Estimates for ideal, clean interfaces

trigonal Ti2O(0001) on 4H SiC(10-10)
functional: ML-predicted r²SCAN+rVV10
remark: this method failed a lab check: work of separation
ideal work of separation (W_sep): 4.81 J/m2

W(110)/SnO2-terminated cubic perovskite-structured BaSnO3(001) interface
functional: ML-predicted r²SCAN+rVV10
remark: this method failed a lab check: a work of adhesion's change between two substrates
separation work: 2.64 J/m2

Fm-3m Ni(111) on P63/mmc Li3As(10-11)
functional: ML-predicted r²SCAN+rVV10
remark: this method failed a lab check: work of separation
ideal work of separation (W_sep): 1.71 J/m2

Nb(110)/Nb-terminated 211 MAX-structured Nb2AlC(0001) interface
functional: ML-predicted r²SCAN+rVV10
remark: this method has passed no lab check, and failed one on pairs that react
separation work: 5.11 J/m2

P42/mnm NiF2(101) on I4/mmm Ca4As2O(101)
functional: ML-predicted r²SCAN+rVV10
ideal work of separation (W_sep): 1.17 J/m2

cubic PtIn2(111) on cubic HfIr3(110)
functional: ML-predicted r²SCAN+rVV10
ideal work of separation (W_sep): 3.43 J/m2

orthorhombic Ir2Si(100) on cubic ZnTe(100)
functional: ML-predicted r²SCAN+rVV10
remark: this method failed a lab check: work of separation
ideal work of separation (W_sep): 1.93 J/m2

Pnma SrGd2O4(001) on P42/mnm MnF2(100)
functional: ML-predicted r²SCAN+rVV10
ideal work of separation (W_sep): 1.29 J/m2

Pm-3n V3Sb(110) on I-43d Cu15Si4(110)
functional: ML-predicted r²SCAN+rVV10
ideal work of separation (W_sep): 4.63 J/m2

cubic Al(111) on cubic RbBr(100)
functional: ML-predicted r²SCAN+rVV10
remark: this method failed a lab check: work of separation
ideal work of separation (W_sep): 0.25 J/m2

orthorhombic V6Si5(010) on cubic CsPbF3(100)
functional: ML-predicted r²SCAN+rVV10
remark: this method failed a lab check: work of separation
ideal work of separation (W_sep): 1.19 J/m2

Pnma NiGe(101) on P63/mcm Hf5Si3(0001)
functional: ML-predicted r²SCAN+rVV10
ideal work of separation (W_sep): 3.97 J/m2

Fm-3m LaBi(100) on P63/mcm Hf5Ge3(10-10)
functional: ML-predicted r²SCAN+rVV10
ideal work of separation (W_sep): 2.09 J/m2

hexagonal Ru(0001) on tetragonal Mo5Ge3(110)
functional: ML-predicted r²SCAN+rVV10
ideal work of separation (W_sep): 4.56 J/m2

cubic NdZn(100) on orthorhombic Pd7Se4(010)
functional: ML-predicted r²SCAN+rVV10
ideal work of separation (W_sep): 3.33 J/m2

Sn(100)/anti-anatase-structured Mo2N(001) interface
functional: ML-predicted r²SCAN+rVV10
remark: this method has passed no lab check, and failed one on pairs that react
separation work: 2.12 J/m2

cubic BaTe(100) on monoclinic HfZrO4(001) [ferroelectric hafnia (100)]
functional: ML-predicted r²SCAN+rVV10
ideal work of separation (W_sep): 0.89 J/m2

Al(111)/wolframite-structured ZnWO4(010) interface
functional: ML-predicted r²SCAN+rVV10
remark: this method failed a lab check: a work of adhesion's change between two substrates
separation work: 0.91 J/m2

Fm-3m Pt(111) on P-421c Pd4Se(100)
functional: ML-predicted r²SCAN+rVV10
ideal work of separation (W_sep): 3.4 J/m2

hexagonal Nb3S4(10-10) on tetragonal Mo5Si3(100)
functional: ML-predicted r²SCAN+rVV10
ideal work of separation (W_sep): 2.3 J/m2

tetragonal TiH2(101) on orthorhombic PtGe(011)
functional: ML-predicted r²SCAN+rVV10
ideal work of separation (W_sep): 1.53 J/m2

tetragonal V3B2(201) on hexagonal Zr(10-11)
functional: ML-predicted r²SCAN+rVV10
ideal work of separation (W_sep): 4.44 J/m2

hexagonal Pr(0001) on TiSi2(010) (Fddd)
functional: ML-predicted r²SCAN+rVV10
ideal work of separation (W_sep): 2.69 J/m2

P-31m Ta2N(0001) on Fd-3m PrPt2(111)
functional: ML-predicted r²SCAN+rVV10
ideal work of separation (W_sep): 3.96 J/m2

tetragonal MgSiAs2(001) on cubic TiCoSb(100)
functional: ML-predicted r²SCAN+rVV10
ideal work of separation (W_sep): 2.26 J/m2

monoclinic TaAs2(10-1) on tetragonal TaO2(110)
functional: ML-predicted r²SCAN+rVV10
ideal work of separation (W_sep): 1.13 J/m2

monoclinic LiTa3O8(110) on cubic Bi4Si3O12(110)
functional: ML-predicted r²SCAN+rVV10
ideal work of separation (W_sep): 0.66 J/m2

tetragonal Nb5Si3(100) on tetragonal W5Si3(100)
functional: ML-predicted r²SCAN+rVV10
ideal work of separation (W_sep): 3.7 J/m2

orthorhombic PtSi(011) on trigonal La2O2S(0001)
functional: ML-predicted r²SCAN+rVV10
remark: this method failed a lab check: work of separation
ideal work of separation (W_sep): 1.64 J/m2

P4/nmm CaHBr(001) on P-3m1 MgBr2(0001)
functional: ML-predicted r²SCAN+rVV10
ideal work of separation (W_sep): 0.17 J/m2

cubic Li(100) on cubic CoGa(111)
functional: ML-predicted r²SCAN+rVV10
ideal work of separation (W_sep): 2.62 J/m2

cubic Ca3SnO(100) on tetragonal Zr3GeO8(001)
functional: ML-predicted r²SCAN+rVV10
ideal work of separation (W_sep): 1.59 J/m2